# ML estimates for materials that may not exist

| Compound | Symmetry | System | Functional | Remark | Result |
|---|---|---|---|---|---|
| In(101)/B-terminated NbB2(0001) (aluminium diboride type) | - | - | ML-r2SCAN+rVV10 | this method failed a lab check | interfacial work of separation 1.8 J/m^2 |
| Rh | C2/m | (31-1) surface | an ML model of the study of adsorption in HSE06+D4 (starting from r2SCAN's structures) | - | adsorption energy ΔE_O calculated with HSE06+D4 0.4 eV |
| BeGe2O5 | Pnma | temperature: 300 | ML-DFT-r2SCAN | - | Tr(κL)/3 of the isotopically pure material at 300 K (BTE, r2SCAN functional) 11 W/mK |
| P63/mmc Pr(0001) on Pm-3m SrTiO3(100) | - | - | ML-r2SCAN+rVV10 with HSE06 band edges | this method failed a lab check; 4f levels left out | φBn 0.1 eV |